Output of a DFT surrogate for materials that may not exist.

We ran ML-r²SCAN+rVV10 with HSE06 band edges on Cl_S in AsS₃ (No. 1) (under the most favorable growth conditions for the defect) (remark: further charges may be stable) and found that its formation energy with Fermi level in mid gap is 1.1 eV. When amorphous Nb71C19O10 at 2.239 g/cm³ is calculated with ML-r²SCAN+rVV10 (remark: a learned potential made the glass), the Young's modulus is 176 GPa. When NbSi3Te3Au3S5 (Cm) is calculated with ML-r²SCAN and r²SCAN+rVV10, the static dielectric constant is 11. We ran ML-r²SCAN+rVV10 with HSE06 band edges on orthorhombic NiGe(101) deposited on cubic ZnTe(110) (remark: this method failed a lab check) and found that its electron barrier is 1.2 eV. When the (104) La₃Ru₂Ag surface (No. 123) is calculated with ML-r2SCAN meta-GGA, the work function is 2.9 eV. When an amorphous Nb₀.₉Zr₀.₁O₂.₄₅/GaN gate stack is calculated with ML-r²SCAN with hybrid band edges (remark: a learned potential made the glass; this method failed a lab check), the electron barrier is 0.8 eV. We ran ML-r2SCAN meta-GGA on ZnSnGe₂O₆ (No. 15) and found that its electron effective mass is 1.1 electron masses. We ran ML-r2SCAN meta-GGA on the (010) surface of NaClO2 (Cmcm) and found that its surface energy is 0.2 J/m². We ran ML-r²SCAN and r²SCAN+rVV10 on Mg₈Cd₂₁Ga₄Se₃₅ (No. 6) and found that its electronic permittivity is 5.9. We ran an ML model of a dielectric-dependent hybrid + spin-orbit coupling on the interface of β-Al₀.₅In₀.₂₅Ga₁.₂₅O₃ with β-Al₁.₂₅In₀.₅Ga₀.₂₅O₃ grown on β-Ga₂O₃(001) (remark: this method failed a lab check) and found that its electron barrier from the first layer into the second is 0.2 eV. When Ag2YPuSe4 (P2/m) is calculated with ML-r²SCAN+rVV10, the hole mass is 0.6 m_e. We ran ML-r²SCANh on Sr2Ge6O11N2 (C2/m) (remark: without LO-TO splitting) and found that its highest zone-center phonon is 977 cm⁻¹. When Siᵢ in SnSiO₄ (No. 65) (under the most favorable growth conditions for the defect) is calculated with ML-r²SCAN with HSE06 band edges (remark: further charges may be stable), the formation energy with Fermi level in mid gap is 2.5 eV. When the (10-1) CsAgZrS₃ surface (No. 11) is calculated with ML-r²SCAN+rVV10, the ionization energy is 2.3 eV. When Sr₂ScSiSe₅ (No. 36) is calculated with ML-HSE06 hybrid DFT, the predicted band gap is 0.0 eV. When the (010) surface of Zn23P16 (P1) is calculated with ML-r2SCAN meta-GGA, the surface energy is 0.6 J/m². We ran ML-r²SCAN+U on CuGa₂O₄ (No. 46) (at T = 300 K) and found that its isotopically pure lattice thermal conductivity is 13 W/(m K). We ran ML-r²SCAN+rVV10 with HSE06 band edges on cubic BAs(110) grown on rhombohedral Y₆WO₁₂(10-11), fit 3 and found that its valence offset (film less substrate) is 3.4 eV. When La₃Th₄NbGa₄Pd₂ (No. 129) is calculated with ML-r2SCAN meta-GGA, the predicted band gap is 0.0 eV. When Ta₄C₃N (No. 221) is calculated with ML-r2SCAN meta-GGA, the phonon-limited resistivity at 300 K is 22 μΩ cm. We ran ML-RPBE on the (11-20) surface of MgRu3Ga2 (P-3m1) and found that its adsorption energy of C by RPBE is 1.2 eV. We ran ML-HSE06 + spin-orbit coupling on the interface of Al₀.₁₂₅Ga₀.₈₇₅N with In₀.₁₂₅Al₀.₅₆₂₅Ga₀.₃₁₂₅N grown on Al₀.₆₈₇₅Ga₀.₃₁₂₅N(0001) (remark: this method failed a lab check) and found that its hole barrier from the first layer into the second is 0.1 eV. When PbGe₃S₄ (No. 6) is calculated with ML-r²SCAN+rVV10, the electron effective mass is 0.4 electron masses. When P on Se's site in Nd2MgO2Se2 (P-4m2) is calculated with an ML model of the study of a defect (r²SCAN, against HSE06's band edges) (remark: further charges may be stable), the defect's formation energy in mid-gap, under the growth that favours it is 0.8 eV. When Mg₀.₆₈Si₀.₃₂OxNy glass (N/(N+O) = 0.3) is calculated with ML-HSE06 hybrid DFT (remark: a learned potential made the glass), the predicted gap with tail states is 3.8 eV. When Hᵢ in La₂WO₆ (No. 31) is calculated with ML-r²SCAN with HSE06 band edges (remark: further charges may be stable), the transition level above valence band (+1/0) is 3.5 eV. We ran ML-r²SCAN+rVV10 on MgS₄ (No. 193) and found that its shear modulus is 15 GPa. We ran ML-r2SCAN meta-GGA on MgMn₂ (No. 227) and found that its plasma frequency is 2.5 eV. When Cs₂H₃AsSeO₈ (No. 2) is calculated with ML-r2SCAN meta-GGA, the hole mass is 23 m_e. When a film of cubic YMg(100) on rhombohedral RbHoO₂(10-11), fit 3 is calculated with ML-r²SCAN+rVV10 (remark: this method failed a lab check), the work of separation is 0.9 J/m². When LaH₁₄C₂₀O₃F (No. 2) is calculated with ML-r²SCAN+rVV10, the formation energy is -0.3 eV per atom. When a W(110)/Ti-terminated PbTiO₃(100) (tetragonal perovskite structure) stack is calculated with ML-r²SCAN+rVV10 with HSE06 band edges, the electron barrier is 0.4 eV.